Surrogate-model predictions

- HfO2 [P21/c], B migration by the interstitial mechanism, monoclinic, charge +1: surrogate r²SCAN migration barrier 1.27 eV
- sapphire (Al2O3), carbon-copper pair (C_O–Cu_i): estimated HSE06 (remark: shallow levels aren't counted) Ec − ε(3+/4+) 6.2 eV
- beta-Ga2O3 [C2/m, no. 12], calcium-sodium pair (Ca_Ga–Na_i): surrogate HSE06 binding energy of the complex (isolated defects minus complex) for neutral defects 4 eV
- SiC [P63mc, no. 186], nickel hopping between interstitial positions, 4H, charge state +2: surrogate r²SCAN migration barrier 2.18 eV
- GaN, iron-lanthanum pair (Fe_Ga–La_Ga): surrogate HSE06 binding energy of the complex (isolated defects minus complex) for neutral defects 0.13 eV
- ordered Hf0.5Zr0.5O2 [Pc, no. 7], arsenic-carbon pair (As_Hf–C_Zr), chemically ordered alloy: ML-estimated HSE06 (remark: shallow levels aren't counted) ε(7-/5-) − Ev 5.37 eV